These calculated values have been blurred a little, so none is exact.

Checked the approximate DFT (r2SCAN) 3D migration barrier for interstitial Zr diffusion in zinc-blende CdTe (2+ charge state, unpaired electrons: 2) (remark: The search reached its limit of time before it had tried every likely hop, so a lower path is likelier than usual; If the spin changes on the way, to 0 unpaired electrons, the barrier in r2SCAN could be as low as 0.86 eV) and got about 1.1 eV.
Property: migration barrier along [1 0 0]; system: V_Ti-mediated La_Ti diffusion in anatase TiO₂ (5- charge state); approximate hybrid DFT (HSE06) value: about 2.58 eV.
The approximate DFT (r2SCAN) data give the 3D migration barrier for V_P-mediated As_P diffusion in zinc-blende InP (1- charge state) as 2.7 eV.
System: Ag migration by the interstitial mechanism in La2O3 (P-3m1, hexagonal, charge +1); functional: approximate hybrid DFT (HSE06); migration energy for two-dimensional diffusion in the (0 0 1) plane: 0.35 eV.
Entry for interstitial Na diffusion in corundum Al₂O₃ (1+ charge state): approximate DFT (r2SCAN) migration energy for two-dimensional diffusion in the (0 0 1) plane = 2.50 eV.
If you need the 3D migration barrier for V_Au-mediated Ga_Au diffusion in fcc Au, approximate DFT (r2SCAN) gives about 0.3 eV.
The 3D migration barrier for interstitial Ag diffusion in zinc-blende ZnSe (1+ charge state), according to approximate hybrid DFT (HSE06), is about 0.39 eV.
Modelling La migration by the interstitial mechanism in AlAs (F-43m, zinc-blende, charge +3) (remark: In r2SCAN a form with the displaced host atom further from the guest, or the host further rearranged, lies up to 0.2 eV below the lowest compact form) with approximate DFT (r2SCAN), one finds that the 3D migration barrier is 0.64 eV.
Going by approximate hybrid DFT (HSE06), the migration energy for two-dimensional diffusion in the (0 0 1) plane for interstitial Mn diffusion in rhombohedral LiTaO₃ (3+ charge state, unpaired electrons: 4) should be 1.95 eV.
In the case of Zr migration by the interstitial mechanism in TiO2 (P42/mnm, rutile, charge +4) (remark: In r2SCAN a form with the displaced host atom further from the guest, or the host further rearranged, lies up to 0.5 eV below the lowest compact form), the migration barrier along [0 0 1] from approximate hybrid DFT (HSE06) is about 1.47 eV.
The approximate DFT (r2SCAN) number for the migration barrier along [0 1 0] of V_Si-mediated Ge_Si diffusion in orthorhombic NiSi is about 1.5 eV.
According to approximate hybrid DFT (HSE06), the migration energy for two-dimensional diffusion in the (0 0 1) plane for Ru migration by the interstitial mechanism in ZnO (P63mc, wurtzite, charge +2) (remark: At the highest saddle the closed shell isn't the lowest electronic state; If the spin changes on the way, to 4 unpaired electrons, the barrier in r2SCAN in the smaller cell could be as low as 1.13 eV; If the spin changes on the way, to 2 unpaired electrons, the barrier in r2SCAN could be as low as 1.01 eV; If the spin changes on the way, to 2 unpaired electrons, the barrier in HSE06 could be as low as 1.35 eV) equals about 1.98 eV.
At the approximate DFT (r2SCAN) level, the migration barrier along [0 0 1] for interstitial Li diffusion in α-quartz SiO₂ (1+ charge state) is 0.24 eV.
For the migration barrier along [0 0 1] of interstitial Ru diffusion in orthorhombic Si₂N₂O (1+ charge state, unpaired electrons: 3), approximate hybrid DFT (HSE06) yields 0.95 eV.
Method: approximate hybrid DFT (HSE06); property: migration barrier along [0 0 1]; structure: Ga migration by the interstitial mechanism in ZrSiO4 (I41/amd, zircon-type, charge +1); value: about 0.2 eV.
For the 3D migration barrier for interstitial Al diffusion in diamond-cubic Ge (1+ charge state), the approximate DFT (r2SCAN) value is about 0.76 eV.
